Learned estimates of DFT results for real and hypothetical materials:

compound & symmetry & case & functional & remark & result \\
\hline
Mg1 Te3 Zn2 & Cc & P$_\text{Te}$ & ML-r2SCAN+rVV10 with HSE06 band edges & further charges may be stable & acceptor level (0/-1) above E$_v$ 0.2 eV \\
O6 Tm1 Y3 & R-3 & Se$_\text{i}$ & an ML model of the study of a defect (r2SCAN, against HSE06's band edges) & further charges may be stable & formation energy of the defect with the Fermi level at mid-gap, under growth conditions that favour it 3.8 eV \\